compound & symmetry & case & method & remark & result \\
\hline
Ba6Hf3S13 & P2, no. 3 & - & ML-r2SCAN+rVV10 & - & enthalpy of formation -2.1 eV per atom \\
LaRh2Si2(301) & I4/mmm, no. 139 & - & ML-r²SCAN & - & E_vac − EF 3.6 eV \\
Sc7Sb2Te3S5 & Pc & - & ML-r²SCAN & - & resistivity ρ at 300 K 57 micro-ohm cm \\
a-SiO2-La2O3-SrO (35.7 mol% SrO and 19 mol% La2O3, balance SiO2) & - & - & ML-r²SCAN & a learned potential made the glass & predicted Eg including tail states 4.2 eV \\
BaCaF24Ga12 & P3m1, no. 156 & - & ML-r²SCAN & - & predicted band gap 3.6 eV \\
a-Ag31Se20Si49 & - & - & ML-r²SCAN & a learned potential made the glass & DC dielectric constant 18 \\
amorphous SiO2–HfO2 dielectric stack incorporating an interlayer of germanium oxide & - & - & ML-r²SCAN & a learned potential made the glass; this method failed a lab check; the HfO2 is largely crystalline & threshold voltage shift ΔVth -0.06 V \\
BaGeO4Pb & P2_12_12_1, no. 19 & Pb_i diffusion, ion charge: 2, path: the easiest & ML-HSE06 on a learned potential's paths & - & E_mig 0.2 eV \\
Bi2K4Zn & C222_1, no. 20 & - & ML-r²SCAN & - & elastic shear modulus 6 GPa \\
Al40La37Nb23 amorphous alloy & - & - & ML-r²SCAN & a learned potential made the glass & density (d) 5.6 g/cc \\
F8Fr2MnMo & P4/mmm, no. 123 & - & ML-r2SCAN+U and HSE06 & - & ε(0) 8 \\
Ag2F3KO3W & Fmm2, no. 42 & - & ML-r²SCAN & - & enthalpy of formation -2.0 eV per atom \\
In5Ir2Sc4 & P2/m, no. 10 & - & ML-r²SCAN & - & bulk modulus B0 85 GPa \\
Ba2CrO6S & P-3, no. 147 & - & ML-r2SCAN+U and HSE06 & - & high-frequency dielectric constant ε∞ 3.4 \\
CdCu2Se2SiTe2 & Fmm2, no. 42 & substitutional Sn impurity at the Cu site, in the growth regime where the defect forms most readily & ML-r2SCAN+rVV10 with HSE06 band edges & further charges may be stable & formation energy with the Fermi level at midgap 1.9 eV \\
a-Hf0.65Zr0.26La0.09OxNy (N/(N+O) = 0.55) & - & - & ML-r2SCAN+rVV10 & a learned potential made the glass & modulus of elasticity 148 GPa \\
bismuth tantalate (BiTaO4) & Pnc2, no. 30 & - & ML-r2SCANh & - & enthalpy of formation -2.4 eV per atom \\
NbIr3 on AlSb(110) & - & - & ML-r2SCAN with HSE06 band edges & this method failed a lab check & Ec − EF at the interface 1.0 eV \\
amorphous Hf63Sc27Zr10 oxide & - & - & ML-r2SCAN with HSE06's shift & a learned potential made the glass; this method failed a lab check & predicted Tauc gap 5.4 eV \\
AlPO4 & P3121 & N on O's site & ML-HSE & further charges may be stable & E(+/0) - E_VBM 1.3 eV \\
GaAs0.375P0.625–Al0.125Ga0.875As heterointerface on AlP(001) & - & - & ML-HSE06 with spin–orbit coupling & this method failed a lab check & CBO (Al0.125Ga0.875As relative to GaAs0.375P0.625) -0.1 eV \\
Ru(0001) deposited on rhombohedral oxyfluoride-structured YOF(0001) & - & - & ML-r2SCAN+rVV10 & this method failed a lab check & ideal work of separation (W_sep) 0.6 J/m^2 \\
Al2MgO6Si & I-4, no. 82 & - & ML-HSE & - & high-frequency dielectric constant ε∞ 2.5 \\
As20In6Mo2Re4Y3 & P312, no. 149 & - & ML-r2SCAN+rVV10 & - & bulk modulus B0 97 GPa \\